ML-r2SCAN+rVV10 predicts that PaHg14As7BrCl17 (C2/m, #12) has a net magnetic moment of 0.001 μB per atom.